Fe2GaSi (iron gallium silicide) in Pm-3m, (211)-oriented surface by ML-r2SCAN meta-GGA → E_surf 1.79 J/m2
Y5Ge9Sb2IrRh8 in I-43m, neutral vacant Y site (Vac_Y), yttrium-rich environment by ML-r2SCAN meta-GGA → E_form 4.04 eV
amorphous Zr36Ti60Hf4 by ML-r2SCAN meta-GGA (remark: a learned potential made the glass) → gravimetric density 5.80 g/cm3
BaAu2O4 in I41/a, interstitial Br by an ML model of the study of a defect (r2SCAN, against HSE06's band edges) (remark: further charges may be stable) → formation energy of the defect with the Fermi level at mid-gap, under growth conditions that favour it 4.66 eV
LaRu2–InAlAs2(001) interface by ML-r2SCAN meta-GGA → specific interface energy γi -1.32 J/m2
Rb2AgTaS4 (rubidium silver tantalum sulfide) in Fddd by ML-r2SCAN meta-GGA → E_f -1.21 eV atom⁻¹
NaZnSb (sodium zinc antimonide) in Pbca by ML-HSE06 hybrid DFT → predicted bandgap 0.81 eV
crystalline MoAlN2 on amorphous SiO2 by ML-r2SCAN meta-GGA (remark: a learned potential made the glass) → work of separation W_sep without relaxation 1.42 J/m2
amorphous Si61Nb27Y12 oxide by ML-r2SCAN+rVV10 (remark: a learned potential made the glass) → Young's modulus of elasticity 64 GPa
a-InN on GaN by ML-r2SCAN with hybrid band edges (remark: a learned potential made the glass; this method failed a lab check) → ΔEc (InN relative to GaN) -1.22 eV
TbCo4Ga8 intermetallic in I4/mmm, (100)-oriented surface by ML-RPBE → E_ads(N) from RPBE -0.26 eV
1L ZrS2 on a PtTe electrode by ML-r2SCAN+rVV10 → ideal work of separation (unrelaxed) 0.29 J/m2
MnSbO2Cl in Cmcm by ML-HSE06 hybrid DFT → predicted bandgap 3.66 eV
Ti4NbPt4P4 (titanium niobium platinum phosphide) in I4/m, (110)-oriented surface by ML-r2SCAN meta-GGA → DFT-r2SCAN adsorption energy of atomic carbon 2.30 eV
K2Lu2PuTe6 (potassium lutetium plutonium telluride) in P-62m by ML-HSE06 hybrid DFT → predicted bandgap 0.44 eV
1L WS2 on a Rh(111) electrode by ML-r2SCAN+rVV10 with HSE06 band edges (remark: this method failed a lab check) → n-type SBH 0.94 eV